Q: What does ML-r²SCAN+rVV10 give for a film of tetragonal Ni2B(110) on orthorhombic Sb2Se3(100) (remark: this method failed a lab check)?
A: The work of separation is 2.11 J/m².